README: all listed values are machine-learned estimates of what the stated method would give and should not be cited as calculations or measurements. Some random noise has been added.

For an extra cobalt atom on the monolayer with a single lithium adatom as its nearest neighbour in 1L MoSe2, we find the ML-HSE binding energy (neutral pair relative to its separate neutral parts, positive if bound) to be about 1.61 eV.
Note that the ML-HSE binding energy of the complex (neutral defects, energy cost of separating the pair) for a pair made of Be at the Si position and In at the Si position in beta-N4Si3 is 1.03 eV.
The ML-HSE data give the association energy (neutral pair from neutral constituents, positive = bound) for a vacancy–P defect pair (VAs–PAs) in B3 AlAs as 0.6 eV.
This section concerns Bi on Be's site next to interstitial F in wurtzite BeO (P63mc), whose complex binding energy (energy cost of separating the pair) for neutral defects in ML-HSE is about 6.7 eV.
[ML-HSE] The defect-pair binding energy for a single scandium adatom immediately neighbouring substitutional rhenium on the Mo site in 1L MoS2 (remark: all defects neutral) is about 1.08 eV.
System: a pair made of a Pt substitutional on Mo and F in an interstitial position in 2H-moly disulfide; functional: ML-HSE; complex binding energy (neutral defects, energy cost of separating the pair): 1.2 eV.
